At the ML-r2SCAN+U level, Cr2TcO6 [P42/mnm] shows an estimated energy gap of 0.06 eV.

According to ML-r2SCAN+rVV10, CsKRb2Br4 [P1] has an estimated energy gap of 4.76 eV.

At the ML-DFT-r2SCAN level, Sc8AlC4 [I4/m] shows an estimated energy gap of 0.00 eV.

According to ML-r2SCAN+rVV10, KRbCa3BiBr5 [Pm-3m] has an estimated energy gap of 2.10 eV.

At the ML-r2SCAN+U level, CrSO4·3H2O [Cc] shows an estimated energy gap of 2.55 eV.

At the ML-DFT-r2SCAN level, MnCu7Pd16 [P2_1/c] shows an estimated energy gap of 0.00 eV.

According to ML-r2SCAN+rVV10, C7H15ClN2O [P2_1] has an estimated energy gap of 5.39 eV.

According to ML-DFT-r2SCAN, La3AlSe6 [I41/amd] has an estimated energy gap of 1.94 eV.

At the ML-r2SCAN+rVV10 level, PbHfO4 [Pc] shows an estimated energy gap of 1.65 eV.

At the ML-r2SCAN+rVV10 level, Ba2Ag2Se3 [R-3m] shows an estimated energy gap of 1.55 eV.

At the ML-r2SCAN+U level, CaCrP2O7 [P-1] shows an estimated energy gap of 2.59 eV.

At the ML-DFT-r2SCAN level, Pd4Pt7Sn2 [Cm] shows an estimated energy gap of 0.00 eV.

According to ML-DFT-r2SCAN, Cr7Te5Ru3Au14 [I4/mmm] has an estimated energy gap of 0.00 eV.

At the ML-DFT-r2SCAN level, YGa2Ge2 [P4/nmm] shows an estimated energy gap of 0.00 eV.

At the ML-DFT-PBEsol level, dilithium peroxide [C2/c] shows an estimated energy gap of 2.64 eV.

At the ML-r2SCAN+rVV10 level, Ca4Mg5Rh2O4 [I4/mmm] shows an estimated energy gap of 0.00 eV.